Formula; Functional; Remark; Electron barrier from the first layer into the second [eV]
junction between AgSbO3 and SrSnO3 (substrate: SrTiO3(001)); an ML model of a dielectric-dependent hybrid + spin-orbit coupling; this method failed a lab check; 2.43